# Approximate values from a learned model for materials that may not exist (not first-principles results)

yttrium lanthanum nitride YLaN₂ (space group Pmc2₁); ML-r²SCAN (remark: without LO-TO splitting); ω_max(Γ): 516 1/cm
CsOsF6 (space group P4332); ML-r²SCAN (remark: without LO-TO splitting); ω_max(Γ): 681 1/cm
cesium nickel palladium sulfide Cs₂Ni₂PdS₄ (space group Fmmm); ML-r2SCAN+rVV10 (remark: without LO-TO splitting); ω_max(Γ): 374 1/cm
potassium thallium sulfide K₃TlS₃ (space group C2/m); ML-r2SCAN+rVV10 (remark: without LO-TO splitting); ω_max(Γ): 321 1/cm
VTi3S6 (space group P-31c); ML-r²SCAN (remark: without LO-TO splitting); ω_max(Γ): 389 1/cm
ClH₂STl (space group Pmma); ML-r2SCAN+U+rVV10 (remark: without LO-TO splitting); ω_max(Γ): 2954 1/cm
SrCaZnP2 (space group Cmc21); ML-r2SCAN+rVV10 (remark: without LO-TO splitting); ω_max(Γ): 317 1/cm
intermetallic Ca₃Pb₁₄ (space group P2₁/c); ML-r²SCAN (remark: without LO-TO splitting); ω_max(Γ): 146 1/cm
SeGeO4 (space group I41/amd); ML-HSE (remark: without LO-TO splitting); ω_max(Γ): 976 1/cm
intermetallic ZnAl₃ (space group Cmmm); ML-r²SCAN (remark: without LO-TO splitting); ω_max(Γ): 318 1/cm
praseodymium scandium aluminum oxide Pr₄ScAl₃O₁₂ (space group P1̄); ML-r²SCAN (remark: without LO-TO splitting); ω_max(Γ): 743 1/cm
lead manganese oxide PbMnO₃ (space group C2/c); ML-r2SCAN+U (remark: without LO-TO splitting); ω_max(Γ): 668 1/cm